Estimates, from a fitted model

Columns: ML-estimated linear thermal expansion coefficient [10⁻⁶ K⁻¹]; ML-estimated melting temperature T_m [K]; ML-estimated average volume per atom [Å³]; ML-estimated rigidity modulus [GPa]
IF$_{3}$ (iodine trifluoride): 35.3 355 17.3 8.9
Cd0.3Fe1.7C0.204N0.636: 12.0 1362 10.7 86
Zr$_{2}$Yb$_{2}$O$_{7}$: 8.3 2542 12.6 92
B$_{2}$Sn (space group P6/mmm): 8.9 1390 12.0 84
Pd$_{2}$CuGe: 15.8 1194 13.8 41.1
Pb$_{0.9}$Cd$_{0.1}$Se: 19.8 1234 28 25.0
Ge7N: 9.4 852 19.9 46.8
NdB$_{4}$IO$_{8}$: 15.0 1271 13.8 31.9
Mn$_{2}$Fe$_{2}$O$_{7}$: 8.2 1561 10.1 86
Lu$_{1.9}$Yb$_{0.1}$O$_{3}$: 7.7 2692 14.1 74
Ga$_{2}$KLa (space group P4/nmm): 22.0 1111 29 19.4
Pb$_{3}$In$_{4}$O$_{12}$: 9.7 1577 12.7 61
TiPHO$_{5}$: 9.1 1067 10.8 49.3
KB$_{3}$O$_{5}$ (potassium triborate) (space group P2$_{1}$2$_{1}$2$_{1}$): 21.3 967 11.8 25.1
Ca$_{3}$GeP$_{3}$: 13.1 1535 23 35.1
TaH (space group P63mc): 8.2 1647 10.1 79
Sn$_{6}$NaBa$_{9}$YO$_{23}$: 10.9 1887 15.6 55
H$_{2}$RuO$_{3}$: 13.4 932 8.4 47.5
BiBrH6O4: 25.1 599 11.8 12.7
Zr2SeN (space group P63/mmc): 9.2 2557 15.8 95
Ti$_{3}$Si$_{0.71}$Ge$_{0.29}$C$_{2}$: 9.2 2474 12.1 137
ZrSrSiO$_{5}$: 7.3 2030 13.3 61
NiSnFe$_{2}$O$_{6}$: 9.1 1715 10.6 78
NaCrMn$_{0.2}$Si$_{1.8}$O$_{6}$: 8.8 1688 10.5 75
AlLa$_{2}$: 11.0 1156 30 20.3
Ga1.06Fe0.94O3: 8.9 1721 10.3 84
SiSe1.94O0.06: 15.5 893 29 7.5
NaGaSi3O8 (space group P-1): 9.9 1404 12.9 31.7
LiMn(SnO3)2: 10.0 1634 11.0 70
MnDy$_{2}$MgO$_{6}$: 9.6 2097 11.0 89
ZrSiB$_{6}$: 5.2 2065 9.9 110
Co$_{0.3}$Mg$_{0.7}$S: 13.0 1586 18.7 31.9